Machine-learning estimates, not calculations

At the surrogate r2SCAN+rVV10 level, Fm-3m SrF2(111) on P-3m1 HfSe2(0001) shows a separation work of 0.2 J m-2. According to surrogate r2SCAN+rVV10, TiSi₂(010) [Fddd] covered by Nd(0001) has a separation work of 2.6 J m-2. At the surrogate r2SCAN+rVV10 level, HfB₂(101̄1) covered by HfC(100) shows a separation work of 2.8 J m-2. According to surrogate r2SCAN+rVV10, Fdd2 Y3Ge5(010) on Pm-3m ScPd3(100) has a separation work of 2.9 J m-2. According to surrogate r2SCAN+rVV10, Pt₂Si₃(0001) covered by MgAu(100) has a separation work of 2.5 J m-2. According to surrogate r2SCAN+rVV10, I41/amd Zr9S2(001) on P4/nmm Ba2OTe(001) (remark: this method failed a lab check: work of separation) has a separation work of 1 J m-2. At the surrogate r2SCAN+rVV10 level, P63/mmc ZrNi3(10-10) on Pm-3m TbHg(110) shows a separation work of 3.2 J m-2. According to surrogate r2SCAN+rVV10, In₂Se₃(101̄0) covered by PtSe₂(0001) (remark: this method failed a lab check: work of separation) has a separation work of 0.3 J m-2. According to surrogate r2SCAN+rVV10, Ti₂O₃(0001) covered by Zr(0001) has a separation work of 2.5 J m-2. At the surrogate r2SCAN+rVV10 level, HfO₂(111) (baddeleyite structure) covered by Pb(111) (remark: this method failed a lab check: a work of adhesion's change between two substrates) shows an ideal work of separation (W_sep) of 0.5 J m-2. According to surrogate r2SCAN+rVV10, Rh₂P(100) covered by CuAl(001) has a separation work of 5.5 J m-2. According to surrogate r2SCAN+rVV10, RhSi(100) covered by CaTi₂O₄(001) has a separation work of 1.8 J m-2. At the surrogate r2SCAN+rVV10 level, Au(111) covered by Ni₃Sn₄(201̄) shows a separation work of 2.1 J m-2. At the surrogate r2SCAN+rVV10 level, AlSb(100) covered by Ni₃Se₂(112̄0) (remark: this method failed a lab check: work of separation) shows a separation work of 2.2 J m-2. According to surrogate r2SCAN+rVV10, Fd-3m PrPt2(110) on P4/mmm TiAl(001) has a separation work of 4.3 J m-2. At the surrogate r2SCAN+rVV10 level, P-6m2 WN(10-12) on P6/mmm SrAg5(10-10) shows a separation work of 2.7 J m-2. According to surrogate r2SCAN+rVV10, OsO₂(110) (rutile type) covered by Pb(111) (remark: this method has passed no lab check, and failed one on pairs that react) has an ideal work of separation (W_sep) of 1.4 J m-2. According to surrogate r2SCAN+rVV10, RuO₂(100) covered by TaRu(111) has a separation work of 4.1 J m-2. At the surrogate r2SCAN+rVV10 level, MgSe(100) covered by MgBr₂(0001) shows a separation work of 0.2 J m-2. At the surrogate r2SCAN+rVV10 level, Nb₃B₂(111) covered by MoC(101̄0) shows a separation work of 5.2 J m-2. According to surrogate r2SCAN+rVV10, Ti₂GaN(101̄0) covered by TaB(010) has a separation work of 3.7 J m-2. According to surrogate r2SCAN+rVV10, LiF(100) covered by Ir₃Si₄(100) (remark: this method failed a lab check: work of separation) has a separation work of 0.4 J m-2. According to surrogate r2SCAN+rVV10, Li₃PO₄(010) (lithiophosphate type) covered by Bi(0001) (remark: this method failed a lab check: a work of adhesion's change between two substrates) has an ideal work of separation (W_sep) of 0.3 J m-2. According to surrogate r2SCAN+rVV10, Pd₃B(110) covered by Pd(111) has a separation work of 3.7 J m-2. According to surrogate r2SCAN+rVV10, Pnma IrSi(101) on I4/mmm In(110) has a separation work of 2 J m-2. According to surrogate r2SCAN+rVV10, CaCd₂Sb₂(0001) covered by Mo₂GaC(0001) (remark: this method failed a lab check: work of separation) has a separation work of 2.6 J m-2. At the surrogate r2SCAN+rVV10 level, Ca-terminated CaSnO₃(010) (orthorhombic perovskite type) covered by Pd(111) (remark: this method failed a lab check: a work of adhesion's change between two substrates) shows an ideal work of separation (W_sep) of 1.2 J m-2. According to surrogate r2SCAN+rVV10, Mg₃NF₃(100) covered by Li₂Se(111) has a separation work of 0.5 J m-2. At the surrogate r2SCAN+rVV10 level, Fm-3m Ir(111) on Cmmm BiTi8O7(010) shows a separation work of 3.5 J m-2. At the surrogate r2SCAN+rVV10 level, P63/mmc MnAs(10-10) on Pnnm PtGe2(110) shows a separation work of 1.3 J m-2. At the surrogate r2SCAN+rVV10 level, P63/mmc Al5C3N(0001) on Pnma LaScO3(001) shows a separation work of 1.3 J m-2. According to surrogate r2SCAN+rVV10, RuAl(110) on WB(110) (α-MoB structure) (remark: this method has passed no lab check, and failed one on pairs that react) has an ideal work of separation (W_sep) of 4 J m-2.